Surrogate-model predictions

Within ML-predicted HSE06, Be on Mg's site next to N on O's site in B1 MgO is found to have a binding energy evaluated at the valence band's top of 2.25 eV. A complex of a Cd_Ga substitution and a cobalt atom at an interstitial site in wurtzite GaN was studied in estimated HSE06, where its fixed-charge binding energy (q = +2) equals 1.36 eV. A nearest-neighbor pair of Cu at a Si site and As at a Si site in alpha-quartz SiO2 was studied in ML-predicted HSE06, where its binding energy of the complex formed via As_Si(0) + Cu_Si(-2) → As_Si–Cu_Si(-2) equals 2.47 eV. Within ML-HSE06, a complex of an oxygen vacancy and a carbon interstitial in cuprite Cu2O is found to have a binding energy when E_F lies at the conduction band's bottom of 1.09 eV. P in place of one C atom next to a Sn_C substitution in 4H-SiC was studied in surrogate HSE06, where its binding energy when E_F lies at the conduction band's bottom equals -0.23 eV. Hf occupying one Zn site next to W occupying one Ga site in InGaZnO4 in P2/m (an ordered alloy) was studied in estimated HSE06, where its binding energy (positive if they attract) (between neutral defects) equals -0.3 eV. The 1NN complex of substitutional Zr on the In site with a single N interstitial in zinc-blende InP was studied in ML-predicted HSE06, where its pair binding energy at total charge 0 equals 0.95 eV. Be on Hf's site next to Si on Hf's site in monoclinic HfO2 was studied in estimated HSE06, where its defect-pair binding energy for Be_Hf(-2) + Si_Hf(0) → Be_Hf–Si_Hf(-2) equals 0.83 eV. Within estimated HSE06, the Mg_Si-W_Si pair in zircon-type ZrSiO4 is found to have a binding energy (positive if they attract) (Mg_Si(0) + W_Si(+2) → Mg_Si–W_Si(+2)) of 0.42 eV. The Ga_Al-Na_i pair in sapphire (Al2O3) was studied in ML-estimated HSE06, where its binding energy (positive if they attract) (Ga_Al(0) + Na_i(+1) → Ga_Al–Na_i(+1)) equals 0.07 eV. Si at an Al site paired with interstitial Li in wurtzite AlN in P63mc was studied in estimated HSE06, where its neutral-state association energy equals 1.58 eV. Within ML-estimated HSE06, Cl substituting for O paired with W at a site normally held by Zr at nearest-neighbour distance in baddeleyite (ZrO2) is found to have a binding energy (positive if they attract) (Cl_O(-1) + W_Zr(-1) + e⁻ → Cl_O–W_Zr(-3)) of 1.05 eV. A nearest-neighbor pair of Y substituting for Ga and substitutional Se on the As sublattice in zinc-blende GaAs in F-43m was studied in ML-estimated HSE06, where its binding energy of the complex formed via Se_As(+1) + Y_Ga(0) → Se_As–Y_Ga(+1) equals 0.21 eV. Within ML-predicted hybrid DFT (HSE06), a complex of a substitutional Zn dopant and a substitutional vanadium dopant in diamond cubic silicon is found to have a pairing energy (positive means attraction) for neutral defects of 1.57 eV. Within ML-predicted HSE06, the P_Y-K_i complex in bixbyite Y2O3 is found to have an energy lowering upon pairing, P_Y(-4) + K_i(+1) → P_Y–K_i(-3) of 2.23 eV. C substituting for O paired with the Sr-on-Ga substitution at nearest-neighbour distance in β-Ga2O3 in C2/m was studied in surrogate HSE06, where its binding energy (attraction positive) for C_O(-1) + Sr_Ga(-1) → C_O–Sr_Ga(-2) equals -0.97 eV.